These calculated values have been blurred a little, so none is exact

compound & symmetry & system & method & remark & result \\
\hline
ZnO (zinc oxide) & - & N–F complex (NO–FO) & approximate HSE06 & F_O–N_O(+5) has rearranged away from the named sites; F_O–N_O(+5) may not be converged & transition level above valence band (+5/+1) -0.31 eV \\
Al2O3 & C2/m & Pt migration by the interstitial mechanism, θ-phase, charge 0 & approximate HSE06 & - & migration barrier (along [0 1 0]) 1.06 eV \\
beta-gallium oxide & C2/m & Li–Fe complex (LiGa–FeGa) & approximate HSE06 & - & transition level above valence band (-1/-2) 2.11 eV \\
α-quartz SiO2 & P3221 & C on O's site next to Ge on Si's site & approximate HSE06 & C_O–Ge_Si can rearrange into a lower defect & binding energy (positive if they attract) (C_O(-2) + Ge_Si(0) → C_O–Ge_Si(-2)) 0.77 eV \\
wurtzite AlN & P63mc & Ge on Al's site next to a vacancy of Al & approximate HSE06 & v_Al can rearrange into a lower defect & binding energy (positive if they attract) (Ge_Al(+1) + v_Al(-1) → Ge_Al–v_Al(0)) 0.86 eV \\
baddeleyite (zirconia) & - & Ti–C complex (TiZr–CO) & approximate HSE06 & - & binding energy (positive if they attract) (C_O(+2) + Ti_Zr(0) → C_O–Ti_Zr(+2)) 1.31 eV \\
β-Si3N4 & P63/m & C on Si's site next to O on N's site & approximate HSE06 & some electrons of C_Si–O_N(-3) may be the host's own; C_Si–O_N(-7) can rearrange into a lower defect; the host may rearrange around C_Si–O_N(-7); C_Si–O_N(-7) may not be converged; some electrons of C_Si–O_N(-7) may be the host's own & transition level above valence band (-3/-7) 5.2 eV \\
4H-SiC & P63mc & As on Si's site next to O on C's site & approximate HSE06 & - & binding energy (positive if they attract) (As_Si(+1) + O_C(+1) → As_Si–O_C(+2)) 0.51 eV \\
monoclinic HfZrO$_4$ (HZO) & Pc & O–H complex (O$_{\mathrm{i}}$–H$_{\mathrm{i}}$), compositionally ordered alloy & approximate HSE06 & - & binding energy (positive if they attract) (between neutral defects) 2.93 eV \\
monoclinic HfO2 & P21/c & In on Hf's site next to Y on Hf's site & approximate HSE06 & - & binding energy (positive if they attract) (In_Hf(-1) + Y_Hf(-1) → In_Hf–Y_Hf(-2)) -0.2 eV \\
GeO2 & P3121 & N migration by the interstitial mechanism, α-quartz, charge -1 & approximate HSE06 & - & migration barrier (in all three dimensions) 1.39 eV \\
GaAs (gallium arsenide) & - & In–As complex (InGa–AsGa) & approximate HSE06 & - & binding energy (positive if they attract) (As_Ga(+2) + In_Ga(0) → As_Ga–In_Ga(+2)) -0.27 eV \\
BN & P63/mmc & Ga migration by the interstitial mechanism, hexagonal, charge +1 & approximate r2SCAN & - & migration barrier (within the (0 0 1) plane) 0.15 eV \\
c-indium oxide & - & O–Hf complex (O$_{\mathrm{i}}$–Hf$_{\mathrm{In}}$) & approximate HSE06 & - & binding energy (positive if they attract) (Hf_In(+1) + O_i(+1) → Hf_In–O_i(+2)) 0.35 eV \\
Si (silicon) & - & Sn–S complex (SnSi–SSi) & approximate HSE06 & - & transition level above valence band (+2/+1) 0.33 eV \\
tetragonal tin monoxide & - & C diffusing interstitially, q = -2 & approximate HSE06 & In r2SCAN a form with the displaced host atom further from the guest, or the host further rearranged, lies up to 0.8 eV below the lowest compact form & migration barrier (within the (0 0 1) plane) 1.03 eV \\
2H-tungsten disulfide & - & Cl–Cl complex (ClS–ClS) & approximate HSE06 & Cl_S–Cl_S(+2) has its parts in two layers & binding energy (positive if they attract) (Cl_S(+1) + Cl_S(+1) → Cl_S–Cl_S(+2)) -0.2 eV \\
GaN (gallium nitride) & - & Si–B complex (SiGa–BGa) & approximate HSE06 & - & binding energy (positive if they attract) (B_Ga(0) + Si_Ga(+1) → B_Ga–Si_Ga(+1)) 0.55 eV \\